A fitted model's guesses for possibly hypothetical materials (not simulated directly)

ML-DFT (r2SCAN) predicts that BaBeO2 (Fmmm) has a low-frequency dielectric constant of 14.7.

ML-r2SCAN+rVV10 predicts that ML phosphorene supported on Td-WTe2 has an unrelaxed interfacial cleavage energy of 0.30 J/m2.

ML-HSE06+SOC predicts that the Sn–Si1−xGex (x = 0.84375) heterointerface on a (001) Si0.25Ge0.75 substrate (remark: this method failed a lab check) has a conduction band lineup (second layer measured from the first layer) of 0.05 eV.

ML-r2SCAN+rVV10 with HSE06 band edges predicts that orthorhombic PbZrO3(001) deposited on cubic Ag2O(100) has a valence band lineup (film measured from the substrate) of -0.25 eV.

ML-DFT (r2SCAN) gives Ge15Al4Sn (P4/mmm) a formation energy per atom of 0.12 eV per atom.

ML-r2SCAN+rVV10 with HSE06 band edges predicts that R-3c Ga2O3(01-12) on P4/mmm Ca3BN3(110) has a valence band lineup (film measured from the substrate) of -3.17 eV.

ML-r2SCAN+rVV10 predicts that the NbZr2Te2 bilayer (remark: this method failed a lab check) has a work of separation of 0.413 J/m2.

ML-r2SCAN+rVV10 gives cubic RuAl(110) on a rhombohedral BaTiO3(11-20) substrate (remark: this method failed a lab check) a work of separation of 1.50 J/m2.